Output of a DFT surrogate for known or invented materials (not first-principles results).

Calculations on Mn2 O6 Ti1 (P-31m) with ML-r²SCAN+U yield an effective mass of electrons of 1.75 m0. Calculations on ordered Na0.5Li0.5AsSe3 (Cmc2_1) with ML-r²SCAN+rVV10, without spin-orbit coupling, over all directions yield an effective mass of electrons of 0.73 m0. With ML-DFT-r2SCAN, we obtain for Ba2SrZn2CdH12 (Pm) an effective mass of electrons of 0.77 m0. With ML-r²SCAN+rVV10, we obtain for HgZn3S4 (P63mc) an effective mass of electrons of 0.181 m0. With ML-r²SCAN+rVV10, we obtain for C12H8N2O6S (Pmn2_1) an effective mass of electrons of 6.6 m0. With ML-r²SCAN+rVV10, we obtain for Bi1 Se4 U1 (C2/m) an effective mass of electrons of 5.8 m0. With ML-DFT-r2SCAN, we obtain for Bi2 Mo3 O12 (C2/c) an effective mass of electrons of 2.58 m0. Calculations on TlAlW2O8 (P-3m1) with ML-DFT-r2SCAN yield an effective mass of electrons of 3.9 m0.